These calculated values have been blurred a little, so none is exact

According to approximate DFT-HSE06, interstitial manganese diffusion in monoclinic hafnium oxide (+3 charge state, unpaired electrons: 4) has a migration barrier (within the (1 0 0) plane) of 2.65 eV.

According to approximate DFT-HSE06, interstitial N next to interstitial N in 4H-SiC (P63mc) (remark: the host may rearrange around N_i–N_i(+2); N_i can rearrange into a lower defect) has a binding energy (positive if they attract) (N_i(+1) + N_i(+1) → N_i–N_i(+2)) of 3.86 eV.

At the approximate DFT-HSE06 level, the Ga_Al–V_Al pair in corundum (alumina) (remark: Ga_Al–v_Al can rearrange into a lower defect; v_Al can rearrange into a lower defect) shows a binding energy (positive if they attract) (Ga_Al(0) + v_Al(-1) → Ga_Al–v_Al(-1)) of -0.06 eV.